{"formula": "Sr2Sc3CuGa4", "sg": "P-4m2", "xc": "ML-r²SCAN", "plasma frequency [eV]": 2.60}
{"formula": "Li1 Mn1 Pt1", "sg": "P4/mmm, no. 123", "xc": "ML-r²SCAN", "plasma frequency [eV]": 4.00}
{"formula": "Ga1 Pt2 Sc1 Sn1", "sg": "C2/c, no. 15", "xc": "ML-r²SCAN", "plasma frequency [eV]": 3.89}
{"formula": "P2 Sb1 Ti5", "sg": "I4/mcm, no. 140", "xc": "ML-r²SCAN", "plasma frequency [eV]": 2.47}
{"formula": "SrGa3BAs", "sg": "Cmcm", "xc": "ML-r²SCAN", "plasma frequency [eV]": 3.62}
{"formula": "Al7 La6", "sg": "R-3m, no. 166", "xc": "ML-r²SCAN", "plasma frequency [eV]": 2.87}
{"formula": "Ag9 Li3 Te2", "sg": "P-3, no. 147", "xc": "ML-r²SCAN", "plasma frequency [eV]": 3.65}
{"formula": "Zr3CuGa3", "sg": "C2/m", "xc": "ML-r²SCAN", "plasma frequency [eV]": 2.57}
{"formula": "Al16 Rb3 Si8 Y9", "sg": "Pmmm, no. 47", "xc": "ML-r²SCAN", "plasma frequency [eV]": 2.68}
{"formula": "ScAlCr4Ir10Rh3", "sg": "Cmme", "xc": "an ML model of the bands' velocities (r²SCAN, with PBEsol's spin-orbit correction)", "plasma energy in r2SCAN [eV]": 3.47}
{"formula": "Ir3 Sr5", "sg": "I4/mcm, no. 140", "xc": "ML-r²SCAN", "plasma frequency [eV]": 1.97}
{"formula": "Ag1 Ca3 Sn3", "sg": "R3m, no. 160", "xc": "ML-r²SCAN", "plasma frequency [eV]": 2.39}
{"formula": "Ti10Co6Ge9Ir2", "sg": "P21/c", "xc": "ML-r²SCAN", "plasma frequency [eV]": 1.45}
{"formula": "Ge2 La1 Mg1 Ni3 Y6", "sg": "Pmc2_1, no. 26", "xc": "ML-r²SCAN+rVV10, from the Fermi surface", "mean plasma frequency [eV]": 1.83}
{"formula": "Bi3 Ni22 Pt6 Ti1", "sg": "P6_3mc, no. 186", "xc": "ML-r²SCAN", "plasma frequency [eV]": 2.47}
{"formula": "Al5 Nb2 Zr1", "sg": "I4/mmm, no. 139", "xc": "ML-r²SCAN", "plasma frequency [eV]": 4.32}
{"formula": "LaNiCo4Sn2", "sg": "R-3m", "xc": "ML-r²SCAN", "plasma frequency [eV]": 3.16}
{"formula": "Al1 Ga2 Se2", "sg": "I4mm, no. 107", "xc": "ML-r²SCAN+rVV10", "plasma frequency [eV]": 4.00}
{"formula": "Bi2 Se6 Sn3", "sg": "P-3, no. 147", "xc": "ML-r²SCAN+rVV10", "plasma frequency [eV]": 0.46}
{"formula": "B4 Fe10 Nb3 Ti3", "sg": "Fmm2, no. 42", "xc": "ML-r²SCAN", "plasma frequency [eV]": 2.01}
{"formula": "Cr1 Nb2 Te4", "sg": "C2/m, no. 12", "xc": "ML-r²SCAN", "plasma frequency [eV]": 1.55}
{"formula": "B4 Bi6 La1 Rh2 Sn2", "sg": "R3m, no. 160", "xc": "ML-r²SCAN", "plasma frequency [eV]": 2.76}
{"formula": "HfZrPd", "sg": "P4mm", "xc": "ML-r²SCAN", "plasma frequency [eV]": 4.37}
{"formula": "Sc4 Se3 Zr1", "sg": "Pm-3m, no. 221", "xc": "ML-r²SCAN", "plasma energy in r2SCAN [eV]": 3.85}
{"formula": "Au6 Sc4 Sr6 Ta5 Zn4", "sg": "P-4, no. 81", "xc": "ML-r²SCAN", "plasma frequency [eV]": 1.89}
{"formula": "Au2 B1 La6", "sg": "P2_1/c, no. 14", "xc": "ML-r²SCAN", "plasma frequency [eV]": 1.60}
{"formula": "Mo1 Nb3 Se8", "sg": "P6_3/mmc, no. 194", "xc": "ML-r²SCAN+rVV10", "plasma frequency [eV]": 1.44}
{"formula": "MgSrPt2P2", "sg": "P-3m1", "xc": "ML-r²SCAN", "plasma frequency [eV]": 5.30}
{"formula": "Au4GeIn2", "sg": "P21/m", "xc": "ML-r²SCAN", "plasma frequency [eV]": 5.24}
{"formula": "Cr1 Li1 Ni8 Si1", "sg": "Cmc2_1, no. 36", "xc": "ML-r²SCAN", "plasma frequency [eV]": 2.34}
{"formula": "Mn1 Mo2 Ti8", "sg": "C2/m, no. 12", "xc": "ML-r²SCAN", "plasma frequency [eV]": 2.31}
{"formula": "Al3 Cu1 Mg2", "sg": "P4/mmm, no. 123", "xc": "ML-r²SCAN", "plasma frequency [eV]": 8.18}